Surrogate-model predictions

When the As<sub>N</sub>–O<sub>i</sub> center in wurtzite gallium(III) nitride is calculated with surrogate HSE (remark: shallow levels aren't counted), the (3+/2+) thermodynamic transition level below the conduction band edge is 3.1 eV. When the F<sub>i</sub>–O<sub>i</sub> center in baddeleyite (zirconium oxide) is calculated with ML-HSE (remark: shallow levels aren't counted), the (-/3-) thermodynamic transition level below the conduction band edge is 2.61 eV. We ran ML-HSE on the V<sub>O</sub>–Fe<sub>i</sub> center in bixbyite indium sesquioxide [Ia-3, #206] (remark: shallow levels aren't counted) and found that its (2+/+) thermodynamic transition level below the conduction band edge is 0.21 eV. We ran surrogate HSE on the Mg<sub>Sn</sub>–Cl<sub>i</sub> center in rutile stannic oxide (remark: shallow levels aren't counted) and found that its (+/0) thermodynamic transition level below the conduction band edge is 2.17 eV. We ran surrogate HSE on the Na<sub>Si</sub>–Li<sub>i</sub> center in beta-silicon nitride [P6<sub>3</sub>/m, #176] (remark: shallow levels aren't counted) and found that its (0/-) thermodynamic transition level below the conduction band edge is 4.35 eV. When the Sc<sub>Hf</sub>–Si<sub>Hf</sub> center in monoclinic hafnium dioxide [P2<sub>1</sub>/c, #14] is calculated with ML-predicted HSE (remark: shallow levels aren't counted), the (2-/3-) thermodynamic transition level below the conduction band edge is 0.44 eV. When the Na<sub>Al</sub>–Zr<sub>Al</sub> center in sapphire (aluminium oxide) is calculated with ML-predicted HSE (remark: shallow levels aren't counted), the (+/0) thermodynamic transition level below the conduction band edge is 7.22 eV. When the Fe<sub>Ga</sub>–Fe<sub>i</sub> center in monoclinic gallia is calculated with ML-predicted HSE (remark: shallow levels aren't counted), the (+/0) thermodynamic transition level below the conduction band edge is 0.94 eV. We ran ML-predicted HSE on the Hf<sub>B</sub>–Mn<sub>B</sub> center in hexagonal boron nitride (remark: shallow levels aren't counted) and found that its (2+/+) thermodynamic transition level below the conduction band edge is 4.94 eV. We ran estimated HSE on the C<sub>O</sub>–Se<sub>O</sub> center in wurtzite zinc(II) oxide [P6<sub>3</sub>mc, #186] (remark: shallow levels aren't counted) and found that its (+/0) thermodynamic transition level below the conduction band edge is 1.49 eV. We ran ML-estimated HSE on Fe on Al's site next to Na on Al's site in wurtzite AlN [P63mc] (remark: shallow levels aren't counted) and found that its (2-/3-) thermodynamic transition level below the conduction band edge is 0.99 eV. When Mn on Y's site next to S on O's site in cubic Y2O3 [Ia-3] is calculated with ML-HSE (remark: shallow levels aren't counted), the (0/-) thermodynamic transition level below the conduction band edge is 2.95 eV.